According to ML-r²SCAN, Ag2Al2GeS6 [C2/m] has an effective mass of holes of 0.8 m_0. At the ML-r²SCAN level, Mg₃Pd₂Zn₉ [Immm] shows a Drude plasma energy ħΩ_p of 5.9 eV. According to ML-r2SCAN with hybrid band edges, 3C-SiC with an a-Al₀.₈Ho₀.₂O₁.₅ overlayer (remark: a learned potential made the glass; this method failed a lab check; 4f levels left out) has a conduction band offset (Al₀.₈Ho₀.₂O₁.₅ minus 3C-SiC) of 2.7 eV. At the ML-r²SCAN level, the (110) face of Zn₃In₂ [I4/mmm] shows a surface formation energy of 0.5 J/m^2. At the ML-r²SCAN level, C in the W matrix (T = 600 K) shows a Gibbs free energy of grain boundary segregation of -2.8 eV. According to ML-r²SCAN, the (10-11) face of HfV₃Ni₄ [R-3m] has a workfunction of 4.0 eV. According to ML-r2SCAN+rVV10 with HSE06 band edges, the Pd₃Te₂ (010) (Cmcm)/TiO₂ (101) (I4₁/amd) interface (remark: this method failed a lab check) has a Schottky barrier Φn of 0.2 eV. At the ML-r²SCAN level, the (-121) face of YbOsB₂ [P-1] shows a workfunction of 3.9 eV. At the ML-r2SCAN+rVV10 level, amorphous Hf40Al32La28 oxide (remark: a learned potential made the glass) shows a formation energy per atom of -3.6 eV per atom. At the ML-r²SCAN level, Sm₂Pt₂Cd [P4/mbm] shows an electrical resistivity at 300 K of 39 μΩ·cm. According to ML-HSE, the (10-14) face of NaLaSe₂ [R-3m] (from the bulk band edges) has an ionisation energy of 5.5 eV. At the ML-r2SCAN+rVV10 with HSE06 band edges level, BN (0001) (P6₃/mmc) covered by AlP (110) (F-43m) shows a barrier height for holes going from AlP to BN of 0.6 eV. According to ML-r²SCAN, the (21-31) face of BaZrTiO₅ [P-3] has an ionisation energy of 6.1 eV. At the ML-r²SCAN level, the (201) face of Mn₄Ge₃Pd₂N₄ [P2₁/m] shows a workfunction of 4.5 eV. At the ML-r²SCAN level, a pair of Li_Ti and Ti_Li antisite defects in CsLi₂TlTiO₄ [P-1] (charge: 0) shows an E_f (close antisite pair) of 1.3 eV. According to ML-r²SCAN, a V_Y⁰ center in YPd₂Ge₂ [I4/mmm] (in the yttrium-rich limit) has a formation energy of 4.1 eV. At the ML-r2SCAN with HSE06 band edges level, interstitial H in ZnAu2F8 [P21/c] (remark: further charges may be stable) shows an E(0/+1) - E_VBM of 2.2 eV. At the ML-r2SCANh level, ZnScON [Pca2₁] shows an optical permittivity ε_opt of 4.8. At the ML-r²SCAN level, RbK₂SmV₂O₈ [P-3m1] shows an effective mass of holes of 4 m_0. At the ML-r2SCAN+rVV10 level, BaBiS₂F [P4/nmm] shows a conduction-band effective mass of 0.22 m_0. At the ML-r2SCAN+rVV10 with HSE06 band edges level, ZnGa₂O₄ (110) (Fd-3m) covered by FeSe₂ (010) (Pnnm) shows a barrier height for holes going from FeSe₂ to ZnGa₂O₄ of 2.8 eV. According to ML-r2SCAN+rVV10, C₁₀H₁₂F₆O₆ [P2₁/c] has an effective mass of holes of 13 m_0. According to ML-r2SCAN with hybrid band edges, InP with an a-Hf₀.₈Si₀.₂O₂ overlayer (remark: a learned potential made the glass; this method failed a lab check) has a conduction band offset (Hf₀.₈Si₀.₂O₂ minus InP) of 3.0 eV. According to ML-HSE, Sc₃SiMo₄N₇ [P4/mbm] has an estimated energy band gap of 0.0 eV. At the ML-r2SCAN+D4 level, YCoNiP2 [I-4m2] shows a B0 of 155 GPa. At the ML-r2SCAN with HSE06 band edges level, the AlGaAs₂ (001)–AuPb₂ interface (remark: this method failed a lab check) shows a Schottky barrier Φn of 1.2 eV. At the ML-r2SCAN+rVV10 with HSE06 band edges level, Pna21 ZnSiN2(010) on Pnma NdGaO3(110) (remark: 4f levels left out) shows a barrier height for holes going from ZnSiN₂ to NdGaO₃ of 1.5 eV. According to ML-r2SCAN+rVV10, the Ti-terminated 211 MAX-structured Ti₂AlC (0001)/TiN (001) interface (remark: this method failed a lab check) has a reversible work per unit area to separate the interface into two free surfaces of 3.0 J/m^2. According to ML-r2SCAN+rVV10 with HSE06 band edges, Lu₂O₃ (110) (Ia-3) covered by Rb₂CaH₄ (001) (I4/mmm) has a barrier height for holes going from Rb₂CaH₄ to Lu₂O₃ of 0.4 eV. According to ML-r²SCAN, a film of crystalline Ta₃NbC₄ on a-Al₂O₃ (remark: a learned potential made the glass; this method failed a lab check) has an effective work function of 3.9 eV. According to ML-r2SCAN, quasi-harmonic to first order, HoSc₆Ta₂Ge₅ [Amm2] has a mean linear thermal expansion coefficient at 300 K from r2SCAN of 9 10⁻⁶/K. At the ML-HSE level, the (10-12) face of CdAg₂C₂O₆ [P3m1] (from the bulk band edges) shows an ionisation energy of 6.6 eV.